Neural-network predictions for real and hypothetical materials.

ML-r²SCAN+U gives Sr2CoTaO6 (space group No. 2) a bulk modulus of elasticity of 178 GPa. ML-r2SCAN gives ZrTaTiN (space group No. 160) a bulk modulus of elasticity of 182 GPa. ML-r2SCAN predicts that CuAu4Si (space group P-1) has a bulk modulus of elasticity of 128 GPa. ML-r2SCAN gives NaAgAs (space group Imm2) a bulk modulus of elasticity of 46 GPa. ML-r2SCAN gives Hf2RhGa3 (space group C2/c) a bulk modulus of elasticity of 145 GPa. ML-r2SCAN gives Na3Te (space group No. 71) a bulk modulus of elasticity of 13 GPa. ML-r2SCAN gives LaAuO2 (space group No. 11) a bulk modulus of elasticity of 82 GPa. ML-r2SCAN predicts that BaIn2AsN5 (space group No. 6) has a bulk modulus of elasticity of 83 GPa. ML-r2SCAN predicts that Sc4Be (space group I41/amd) has a bulk modulus of elasticity of 58 GPa. ML-r2SCAN gives Bi(OH)2F (space group No. 59) a bulk modulus of elasticity of 46 GPa. ML-r2SCAN gives Y5Ga2Al (space group I4/mcm) a bulk modulus of elasticity of 58 GPa. ML-r2SCAN predicts that Ba3Mn (space group No. 63) has a bulk modulus of elasticity of 9 GPa. ML-r2SCAN predicts that BaPdSb2Ru (space group No. 107) has a bulk modulus of elasticity of 76 GPa. ML-r2SCAN predicts that WMn2 (space group No. 38) has a bulk modulus of elasticity of 153 GPa. ML-r2SCAN gives TiSnAl (space group No. 63) a bulk modulus of elasticity of 98 GPa. ML-r2SCAN gives Zr3Ag3O (space group No. 227) a bulk modulus of elasticity of 135 GPa.